# ML estimates for real and hypothetical materials (not calculations)

Formula, Method, Remark, Result
amorphous Ga₀.₉Dy₀.₁O₁.₅/GaN interface, ML-r²SCAN with hybrid band edges, a learned potential made the glass; this method failed a lab check; 4f levels left out, conduction-band offset (Ga₀.₉Dy₀.₁O₁.₅ minus GaN) 0.51 eV
amorphous InTaO4 on monolayer WSe2, ML-r²SCAN with hybrid band edges, a learned potential made the glass; this method failed a lab check, conduction-band offset (InTaO₄ minus WSe₂) -0.13 eV
amorphous Si0.6Dy0.4O1.8 on GaN, ML-r²SCAN with hybrid band edges, a learned potential made the glass; this method failed a lab check; 4f levels left out, conduction-band offset (Si₀.₆Dy₀.₄O₁.₈ minus GaN) 3.05 eV
amorphous Sc₀.₇Si₀.₃O₁.₆₅/1L-MoTe₂ interface, ML-r²SCAN with hybrid band edges, a learned potential made the glass; this method failed a lab check, conduction-band offset (Sc₀.₇Si₀.₃O₁.₆₅ minus MoTe₂) 2.13 eV